Machine-learning estimates, not calculations

crystal & method & remark & separation work [J/m²] \\
\hline
Fm-3m PrH2(111) on P21/m TaSe3(001) & ML-r²SCAN+rVV10 & - & 1.51 \\
Pm-3m YAg(110) on I4/mmm Ba4Sb2O(001) & ML-r²SCAN+rVV10 & this method failed a lab check: work of separation & 1.12 \\
cubic CoGa (110)/tetragonal Ta$_{5}$Ge$_{3}$ (110) junction & ML-r²SCAN+rVV10 & - & 3.88 \\
hexagonal C (0001)/cubic LuRh$_{2}$ (100) junction & ML-r²SCAN+rVV10 & - & 1.02 \\
face-centered cubic Pd (110)/hexagonal close-packed Os (10$\bar{1}$1) junction & ML-r²SCAN+rVV10 & - & 4.73 \\
tetragonal Ti$_{5}$Se$_{4}$ (110)/tetragonal SrTiN$_{2}$ (001) junction & ML-r²SCAN+rVV10 & this method failed a lab check: work of separation & 0.64 \\
rhombohedral TlBiTe$_{2}$ (0001)/orthorhombic GeSe (100) junction & ML-r²SCAN+rVV10 & - & 0.34 \\
α-Ti$_{3}$SiC$_{2}$ (0001)/MoSi2-type OsAl$_{2}$ (001) junction & ML-r²SCAN+rVV10 & this method failed a lab check: work of separation & 3.72 \\
tetragonal Ta$_{2}$Si (101)/CsCl-type PrMg (100) junction & ML-r²SCAN+rVV10 & - & 2.7 \\
orthorhombic Pd$_{7}$Se$_{4}$ (110)/orthorhombic CuTe (001) junction & ML-r²SCAN+rVV10 & - & 0.88 \\
tetragonal Cr$_{5}$B$_{3}$ (001)/orthorhombic Rb$_{2}$Se$_{3}$ (010) junction & ML-r²SCAN+rVV10 & this method failed a lab check: work of separation & 2.51 \\
face-centered cubic Pd (100)/orthorhombic Y$_{3}$Ge$_{5}$ (001) junction & ML-r²SCAN+rVV10 & - & 4.52 \\
CrSi2-type NbGe$_{2}$ (0001)/rhombohedral GeSb$_{2}$Te$_{4}$ (0001) junction & ML-r²SCAN+rVV10 & this method failed a lab check: work of separation & 1.05 \\
orthorhombic PtGe (101)/tetragonal NbP (103) junction & ML-r²SCAN+rVV10 & - & 2.24 \\
tetragonal Ba$_{2}$ZrO$_{4}$ (001)/trigonal SrZn$_{2}$P$_{2}$ (0001) junction & ML-r²SCAN+rVV10 & - & 0.78 \\
γ-Ni (111)/cubic RbF (100) junction & ML-r²SCAN+rVV10 & this method failed a lab check: work of separation & 0.33 \\
Pnma Ru4Si3(010) on Pnna BiTaO4(010) & ML-r²SCAN+rVV10 & this method failed a lab check: work of separation & 0.62 \\
Fm-3m CeO2(111) on P-3m1 CaCd2As2(0001) & ML-r²SCAN+rVV10 & - & 0.65 \\
hexagonal NbN (10$\bar{1}$1)/orthorhombic CoGe$_{2}$ (201) junction & ML-r²SCAN+rVV10 & - & 3.42 \\
hexagonal WC (10$\bar{1}$0)/cubic AlAs (110) junction & ML-r²SCAN+rVV10 & this method failed a lab check: work of separation & 1.93 \\
hexagonal Zn (0001)/TiSi$_{2}$ (021) (Cmcm) junction & ML-r²SCAN+rVV10 & - & 1.57 \\
P4/mbm Mo3B2(100) on Cmcm LaRh(010) & ML-r²SCAN+rVV10 & - & 2.74 \\
Fm-3m NaI(110) on F-43m InSb(110) & ML-r²SCAN+rVV10 & - & 0.48 \\
I4/mmm TiGa3(101) on Fm-3m Al(110) & ML-r²SCAN+rVV10 & - & 2.2 \\